- melt-quenched amorphous ZnO–MgO–SiO₂ (55 mol% ZnO, 26 mol% MgO, 19 mol% SiO₂): ML-r2SCAN+rVV10 (remark: a learned potential made the glass) density 4.19 g/cm³
- CdC₄N₂H₁₄Br₄ [P3̄m1]: ML-r2SCAN (remark: without LO-TO splitting) highest zone-center phonon frequency 3396 cm-1
- Cmcm TiSi2(010) on P4/ncc Sr3SiO5(101): ML-r2SCAN+rVV10 with HSE06 band edges (remark: this method failed a lab check) electron barrier 1.98 eV
- film of cubic LaPb₃ (110) on tetragonal RbN₃ (001): ML-r2SCAN+rVV10 (remark: this method failed a lab check) work of separation 0.58 J/m²
- melt-quenched amorphous Hf₈Se₉₂ (at.%): ML-r2SCAN+rVV10 (remark: a learned potential made the glass) density 4.56 g/cm³
- MoAu₄O₅ [I4̄], (101) face, from the bulk band edges: ML-HSE06 ionization energy 6.55 eV
- Fm-3m Cs2ZrCl6(100) on Pnma SnS(100): ML-r2SCAN+rVV10 (remark: this method failed a lab check) work of separation 0.20 J/m²
- amorphous As17Te54Se29: ML-r2SCAN with HSE06's shift (remark: a learned potential made the glass; this method failed a lab check) predicted Tauc gap 0.73 eV
- LaCrO3 [Pnma], at 300 K: ML-r2SCAN+U isotopically pure lattice thermal conductivity 6.8 W/(m K)
- K₂HfB₂O₆ [R3̄m]: ML-r2SCAN+rVV10 hole mass 1.62 m_e
- Sc₃Ge₆SbTe₁₂ [P1̄], (001) face: ML-r2SCAN+rVV10 ionization energy 5.00 eV
- Cd₄CoY₂Si₂ [I4/mmm]: ML-r2SCAN predicted band gap 0.00 eV